All values below are estimates from a machine-learned model of what the named method would give, not calculations or measurements. Some random noise has been added.

ML-HSE06 puts the defect-pair binding energy (all species neutral, positive for attraction) for the Ti_Sn substitutional defect paired with the O vacancy at nearest-neighbour distance in SnO at -0.1 eV.
For reference, the ML-r2SCAN bulk-to-interface segregation energy for the Mg_Si substitutional defect at the interface that SiGe(001) forms with amorphous Ca0.8Ge0.2O1.2 (remark: an idealized interface; a learned potential made the glass) is -1.14 eV.
If you need the binding energy (separated minus paired, all defects neutral) for the first-neighbour pair formed by a single Ti interstitial and the Cl_N substitutional defect in wurtzite GaN, ML-HSE06 gives -0.7 eV.
At the ML-HSE06 level, the binding energy (neutral pair relative to its separate neutral parts, positive if bound) for a pair of adjacent defects in rutile SnO2 comprising a single Sc interstitial and an extra Zn atom between lattice sites is -0.69 eV.
Our ML-r2SCAN estimate of the bulk-to-interface transfer energy (dopant energy at the best interface site minus that in the semiconductor) for interstitial Pt at the buried interface of Mo3Si-covered SiGe(110) (remark: an idealized interface) is -2.23 eV.
Evaluating the segregation energy (best interface site versus semiconductor bulk, negative values favour pile-up) for the Be-on-Si substitution in the interfacial region of Zr5Ge3/Si(110) (remark: an idealized interface) with ML-r2SCAN gives -2.4 eV.
Our ML-r2SCAN+rVV10 estimate of the film-substrate work of separation (including relaxation, with the impurity remaining on the surface where it is more stable) for Sn(100) on MoO2(010) (tugarinovite structure) with O at 0.75 monolayer coverage where the two meet (remark: this method has passed no lab check, and failed one on pairs that react) is 0.9 J/m².
As for C on a host lattice site at the interface that Si(110) forms with TiN (remark: an idealized interface), the interface segregation energy (lowest-energy interface site minus semiconductor bulk site) with ML-r2SCAN comes out at -1.24 eV.
Checked the ML-r2SCAN relaxed separation work (lower of the values for leaving the impurity on the film or on the substrate) for BiOCl(001) (matlockite structure) coated with Ni(001), with a sheet density of 1.2e15 P atoms per cm² at the boundary (remark: not checked against measurements) and got about 0.05 J/m².
Evaluating the binding energy (separated minus paired, all defects neutral) for the nearest-neighbour configuration of one Fe atom in an interstitial position and the Ru_Ge substitutional defect in Ge with ML-HSE06 gives 1.6 eV.
In the ML-HSE06 description of substitutional Sc on the Ge site immediately neighbouring an interstitial O atom in SiGe, the pair dissociation energy (energy needed to split the neutral pair into isolated neutral defects) is 1.3 eV.
As for substitutional Al at the buried interface of amorphous HfTiO4-covered Si(001) (remark: an idealized interface; a learned potential made the glass), the segregation energy (energy change on moving the dopant from inside the semiconductor to its most stable interface site) with ML-r2SCAN comes out at -0.89 eV.
